Machine-learning estimates, not calculations

{"compound": "FeP₂(101) (Pnnm) with an Y₃Ge₅(011) (Fdd2) overlayer", "method": "ML-estimated r²SCAN+rVV10", "remark": "this method failed a lab check: work of separation", "work of separation [J m-2]": 2.4}
{"compound": "Be(0001)/Si₂N₂O(010)", "method": "ML-estimated r²SCAN+rVV10", "remark": "this method failed its lab check", "work of separation [J m-2]": 1.9}
{"compound": "WB₂(0001) (P6₃/mmc) with a TiRe(100) (Pm3̄m) overlayer", "method": "ML-estimated r²SCAN+rVV10", "work of separation [J m-2]": 6.3}
{"compound": "NaBr(100) (Fm3̄m) with a MnAl(001) (P4/mmm) overlayer", "method": "ML-estimated r²SCAN+rVV10", "remark": "this method failed a lab check: work of separation", "work of separation [J m-2]": 0.5}
{"compound": "NdHg(111) (Pm3̄m) with an Ag(111) (Fm3̄m) overlayer", "method": "ML-estimated r²SCAN+rVV10", "work of separation [J m-2]": 1.8}
{"compound": "SrCaSn(100) (Pnma) with a ZrH₂(112) (I4/mmm) overlayer", "method": "ML-estimated r²SCAN+rVV10", "remark": "this method failed a lab check: work of separation", "work of separation [J m-2]": 1.6}
{"compound": "NbO(100) (Pm3̄m) with a V₃B₄(112) (Immm) overlayer", "method": "ML-estimated r²SCAN+rVV10", "work of separation [J m-2]": 4.2}
{"compound": "W(111) (Im3̄m) with a Pt₃Ge₂(100) (Pnma) overlayer", "method": "ML-estimated r²SCAN+rVV10", "work of separation [J m-2]": 4.6}
{"compound": "Rb₂PtS₂(013) (Immm) with a Be₂C(111) (Fm3̄m) overlayer", "method": "ML-estimated r²SCAN+rVV10", "work of separation [J m-2]": 0.6}
{"compound": "Li₂Te(111) (Fm3̄m) with a MnPS₃(001) (C2/m) overlayer", "method": "ML-estimated r²SCAN+rVV10", "work of separation [J m-2]": 0.3}
{"compound": "InSb(111)A (F4̄3m) with a Ca₂Ge(001) (Pnma) overlayer", "method": "ML-estimated r²SCAN+rVV10", "work of separation [J m-2]": 1.3}
{"compound": "Pd(001) on MgB-ended MgB2(10−14) (aluminium diboride structure)", "method": "ML-estimated r²SCAN+rVV10", "remark": "this method has passed no lab check, and failed one on pairs that react", "work of separation [J m-2]": 3.7}
{"compound": "BaTe(100) (Fm3̄m) with a ZrTe₂(0001) (P3̄m1) overlayer", "method": "ML-estimated r²SCAN+rVV10", "remark": "this method failed a lab check: work of separation", "work of separation [J m-2]": 0.4}
{"compound": "NdMg₂(111) (Fd3̄m) with a VP(101̄0) (P6₃/mmc) overlayer", "method": "ML-estimated r²SCAN+rVV10", "work of separation [J m-2]": 2.4}
{"compound": "R-3c GaF3(0001) on Pnna BiNbO4(010)", "method": "ML-estimated r²SCAN+rVV10", "work of separation [J m-2]": 0.8}
{"compound": "P6422 TaSi2(10-10) on P4/mbm Mo3B2(100)", "method": "ML-estimated r²SCAN+rVV10", "work of separation [J m-2]": 4.8}